Estimates from a network trained on simulations for known or invented materials:

ML-r²SCAN+rVV10 with HSE06 band edges gives InTe(111) on a KPrTe2(0001) substrate (remark: this method failed a lab check; 4f levels left out) an n-SBH of 1.51 eV. ML-r2SCAN predicts that a monoclinic Cd5 Nb2 O15 Ta2(010) slab in C2/m has an E_vac − E_VBM of 6.33 eV. ML-r²SCAN+rVV10 with HSE06 band edges gives P3121 Se(10-10) on Pnnm InS(010) a valence-band edge of Se above that of InS of 0.68 eV. ML-r²SCAN with HSE06's shift gives melt-quenched amorphous Te0.64Sb0.23Ge0.13 (remark: a learned potential made the glass; this method failed a lab check) an estimated band gap energy by the Tauc method of 0.57 eV. ML-r2SCAN predicts that trigonal Hf6 Se1 in P-31m has an electrical resistivity at 300 K of 87 uOhm cm. ML-r2SCAN predicts that Sr4NbV3O14 in P-1 (remark: without LO-TO splitting) has a highest optical phonon frequency at Γ of 951 cm⁻¹. ML-r2SCAN predicts that a film of Ag on AlN(10-10) has an interfacial energy γ of 2.34 J m-2. ML-r²SCAN with HSE06 band edges predicts that Au_As in triclinic As2 Pt1 Si3 in P1 (remark: further charges may be stable) has a charge-state transition level (+/0) referenced to the VBM of 0.13 eV. an ML model of a dielectric-dependent hybrid+SOC gives the β-Al0.75In0.5Ga0.75O3/β-In0.5Al1.5O3 interface, pseudomorphic on β-Al0.5Ga1.5O3(010) (remark: this method failed a lab check) a conduction-band edge of β-Al1.5In0.5O3 above that of β-Al0.75In0.5Ga0.75O3 of 0.91 eV. ML-r2SCAN predicts that orthorhombic Ga1 Sb1 Ti1 in Pnma has a Drude plasma energy ħΩ_p of 2.44 eV. ML-r²SCAN with HSE06 band edges gives a film of ZrRu on 3C-SiC(110) (remark: this method failed a lab check) an n-SBH of 0.47 eV. ML-r²SCAN with HSE06 band edges gives a film of HfRh3 on c-BN(110) (remark: this method failed a lab check) an n-SBH of 2.97 eV.